crystal	method	result
junction between Ge and Ga0.0625Al0.9375P, (001) orientation, at the in-plane lattice constant of Ge	ML-HSE06 + SOC	estimated band gap of Ga0.0625Al0.9375P 1.73 eV
Al0.1875Ga0.8125N/Cd0.25Zn0.75O on ZnO(10−10)	ML-HSE06 + SOC	estimated band gap of Cd0.25Zn0.75O 1.92 eV
In0.125Al0.3125Ga0.5625As/In0.1875Al0.8125As on Ge(110)	ML-HSE06 + SOC	estimated band gap of In0.1875Al0.8125As 1.71 eV
junction between In0.125Ga0.875As and GaAs0.625Sb0.375, (001) orientation, at the in-plane lattice constant of In0.75Al0.25As	ML-HSE06 + SOC	estimated band gap of GaAs0.625Sb0.375 0.454 eV
AlAs/Al0.5Ga0.5As on GaSb(001)	ML-HSE06 + SOC	estimated band gap of Al0.5Ga0.5As 0.71 eV
junction between In0.1875Al0.8125N and Al0.9375In0.0625N, (0001) orientation, at the in-plane lattice constant of GaN	ML-HSE06 + SOC	estimated band gap of Al0.9375In0.0625N 4.77 eV
junction between CdS and In0.625Al0.375P, (110) orientation, at the in-plane lattice constant of Ge	ML-HSE06 + SOC	estimated band gap of In0.625Al0.375P 2.01 eV
junction between ZnSe and In0.0625Al0.125Ga0.8125P0.875Sb0.125, (001) orientation, at the in-plane lattice constant of GaAs	ML-HSE06 + SOC	estimated band gap of In0.0625Al0.125Ga0.8125P0.875Sb0.125 1.68 eV
junction between Zn0.5Cd0.5Se and In0.6875Ga0.3125P, (110) orientation, at the in-plane lattice constant of GaAs	ML-HSE06 + SOC	estimated band gap of In0.6875Ga0.3125P 1.68 eV
junction between Al0.5Ga0.5P and AlP, (001) orientation, at the in-plane lattice constant of Si0.78125Ge0.21875	ML-HSE06 + SOC	estimated band gap of AlP 2.06 eV
Al0.6875Ga0.3125Sb/MgSe on InP(001)	ML-HSE06 + SOC	estimated band gap of MgSe 3.54 eV
In0.0625Al0.9375P/Al0.4375Ga0.5625As0.3125P0.6875 on GaP(110)	ML-HSE06 + SOC	estimated band gap of Al0.4375Ga0.5625As0.3125P0.6875 1.82 eV
junction between In0.1875Al0.125Ga0.6875As and Hg0.1875Zn0.8125S0.5Se0.5, (110) orientation, at the in-plane lattice constant of Ge	ML-HSE06 + SOC	estimated band gap of Hg0.1875Zn0.8125S0.5Se0.5 1.99 eV
junction between Hg0.3125Mg0.6875S0.75Se0.1875Te0.0625 and Al0.4375Ga0.5625As, (001) orientation, at the in-plane lattice constant of AlAs0.3125P0.6875	ML-HSE06 + SOC	estimated band gap of Al0.4375Ga0.5625As 1.80 eV
junction between In0.5625Ga0.4375As and ZnS0.3125Se0.6875, (001) orientation, at the in-plane lattice constant of Si0.375Ge0.625	ML-HSE06 + SOC	estimated band gap of ZnS0.3125Se0.6875 2.43 eV
junction between InAs0.875Sb0.125 and In0.625Al0.375As, (001) orientation, at the in-plane lattice constant of InP	ML-HSE06 + SOC	estimated band gap of In0.625Al0.375As 1.15 eV
junction between GaAs0.0625Sb0.9375 and Hg0.375Zn0.625Se0.625Te0.375, (001) orientation, at the in-plane lattice constant of InAs	ML-HSE06 + SOC	estimated band gap of Hg0.375Zn0.625Se0.625Te0.375 0.76 eV
AlP0.25Sb0.75/InAs on AlSb(001)	ML-HSE06 + SOC	estimated band gap of InAs 0.205 eV
Al0.4375Ga0.5625As/ZnS0.25Te0.75 on GaSb(001)	ML-HSE06 + SOC	estimated band gap of ZnS0.25Te0.75 1.49 eV
junction between Al0.125Ga0.875N and Cd0.0625Zn0.9375O, (0001) orientation, at the in-plane lattice constant of ZnO	ML-HSE06 + SOC	estimated band gap of Cd0.0625Zn0.9375O 2.34 eV
junction between GaAs0.125P0.875 and Al0.3125Ga0.6875P, (001) orientation, at the in-plane lattice constant of GaAs	ML-HSE06 + SOC	estimated band gap of Al0.3125Ga0.6875P 1.70 eV
Zn0.875Cd0.125S/GaAs0.4375Sb0.5625 on InP(001)	ML-HSE06 + SOC	estimated band gap of GaAs0.4375Sb0.5625 0.71 eV
Zn0.625Mg0.375S0.5625Se0.4375/Cd0.0625Mg0.9375S on AlSb(001)	ML-HSE06 + SOC	estimated band gap of Cd0.0625Mg0.9375S 3.11 eV
junction between In0.8125Ga0.1875As0.5625P0.4375 and Zn0.9375Mg0.0625S0.3125Se0.6875, (001) orientation, at the in-plane lattice constant of InP	ML-HSE06 + SOC	estimated band gap of Zn0.9375Mg0.0625S0.3125Se0.6875 2.01 eV
junction between AlSb and Al0.0625Ga0.9375Sb, (001) orientation, at the in-plane lattice constant of InAs	ML-HSE06 + SOC	estimated band gap of Al0.0625Ga0.9375Sb 0.65 eV
junction between In0.4375Ga0.5625As0.9375P0.0625 and Al0.4375Ga0.5625As, (001) orientation, at the in-plane lattice constant of GaAs	ML-HSE06 + SOC	estimated band gap of Al0.4375Ga0.5625As 1.92 eV
junction between Al0.5Ga0.5As and Al0.5625Ga0.4375As0.75P0.25, (110) orientation, at the in-plane lattice constant of GaAs	ML-HSE06 + SOC	estimated band gap of Al0.5625Ga0.4375As0.75P0.25 1.96 eV
In0.9375Ga0.0625As0.875P0.125/In0.8125Ga0.1875As0.375P0.625 on InP(001)	ML-HSE06 + SOC	estimated band gap of In0.8125Ga0.1875As0.375P0.625 1.04 eV
Hg0.5625Zn0.4375Te/Hg0.3125Mg0.6875S0.0625Se0.125Te0.8125 on MgS0.125Te0.875(001)	ML-HSE06 + SOC	estimated band gap of Hg0.3125Mg0.6875S0.0625Se0.125Te0.8125 1.56 eV
Al0.75Ga0.25P/GaAs0.875P0.125 on Ge(110)	ML-HSE06 + SOC	estimated band gap of GaAs0.875P0.125 1.40 eV
Mg0.125Cd0.0625Zn0.8125O/In0.25Ga0.75N on GaN(10−10)	ML-HSE06 + SOC	estimated band gap of In0.25Ga0.75N 2.20 eV
junction between InAs and Al0.5625Ga0.4375Sb, (001) orientation, at the in-plane lattice constant of AlAs0.4375Sb0.5625	ML-HSE06 + SOC	estimated band gap of Al0.5625Ga0.4375Sb 1.05 eV